Estimated by a model fitted to DFT

Compound; Functional; Remark; Work of separation [J/m²]
cubic PdCu3(100)/cubic SrZrO3(100); ML-estimated r2SCAN+rVV10; this method failed a lab check: work of separation; 1.5
Fm-3m Rh(100) on I-42d CuGaS2(110); ML-estimated r2SCAN+rVV10; this method failed a lab check: work of separation; 2.46
Pa-3 MgSe2(110) on P42/mnm TiO2(110); ML-estimated r2SCAN+rVV10; -; 1.24
rhombohedral Bi2Se3(0001)/cubic BeSe(110); ML-estimated r2SCAN+rVV10; -; 0.21